This document contains no calculations or measurements, only machine-learned estimates of what each named method would give. Some random noise has been added.

Turning to a single Mg atom replacing Al as a nearest neighbour of Ca occupying one Al site in α-Al2O3 (remark: all defects neutral), the ML-estimated HSE06 pairwise binding energy amounts to 0.2 eV.
As for the Ga(010)/polar orthorhombic hafnia-type ZrO2(110) boundary decorated with O at a dose of 1.1e15 cm^-2 (remark: this method failed a lab check: a work of adhesion's change between two substrates), the work of separation with ML-estimated r2SCAN+rVV10 comes out at 1.89 J/m2.
The ML-estimated HSE06 value of the pair binding strength (energy by which the neutral pair lies below its separate neutral constituents) for a single Bi atom replacing O and Ru at a site normally held by Sc side by side in Sc2O3 (Ia-3) is 2.33 eV.
The neutral-pair binding energy for In2O3 with an interstitial Cu atom sitting right next to the Bi_O substitutional defect, according to ML-estimated HSE06, is 1.29 eV.
[ML-estimated r2SCAN] The relaxed adhesion energy (work per area to split the interface, minimized over which surface keeps the impurity) for the Au(111)/C40-type TaSi2(11-21) junction incorporating F at a dose of 1.4e15 cm^-2 (remark: not checked against measurements) is 0.2 J/m².
